Surrogate-model predictions

Calculations on interstitial Ba with charge +2 in α-quartz SiO2 with ML-r2SCAN yield a migration barrier of 0.43 eV.